A machine-learned model estimated all of the following values to approximate the stated functional; they are not calculations or measurements. Some random noise has been added.

In ML-predicted r2SCAN, the segregation energy per dopant atom associated with the S-on-Si substitution at the boundary between silicon(100) and a film of ScGa₂ (relaxed from COD 1523235) (remark: an idealized interface) is -2.72 eV.
As for an interface between Rh₂Si and SiGe(100) containing Bi at a site normally held by Si (remark: an idealized interface), the segregation energy with ML-predicted r2SCAN comes out at -1.1 eV.
In the case of F at an interstitial site at the vanadium digermanide/silicon(110) interface (remark: an idealized interface), the interfacial segregation energy (energy at the preferred interface site, taking the semiconductor interior as zero) from ML-predicted r2SCAN is about -0.7 eV.
Our ML-predicted r2SCAN estimate of the best-site segregation energy (interface minus semiconductor interior) for an extra Ru atom between lattice sites at an interface site in the a-Al₀.₆Si₀.₄O₁.₇/silicon(100) stack (remark: an idealized interface; a learned potential made the glass) is 0.2 eV.
For reference, the ML-predicted r2SCAN segregation energy (energy change on moving the dopant from inside the semiconductor to its most stable interface site) for As at a site normally held by Ge placed at the lanthanum-on-germanium(100) interface (remark: an idealized interface) is -2.85 eV.
Result for an extra Ti atom between lattice sites placed at the TaNi₂-on-SiGe(100) interface (remark: an idealized interface), ML-predicted r2SCAN level, interfacial dopant segregation energy: -2.4 eV.
Turning to the Sb_Si substitutional defect at the interface between lutetium and SiGe(100) (remark: an idealized interface), the ML-predicted r2SCAN segregation energy per dopant atom amounts to -1.0 eV.
For an interstitial Zn atom at the interface of silicon(110) with an overlayer of TaIr₃ (relaxed from COD 1538001) (remark: an idealized interface), the segregation energy (negative when the best interface site is more stable than a site inside the semiconductor) expected from ML-predicted r2SCAN is -2.5 eV.
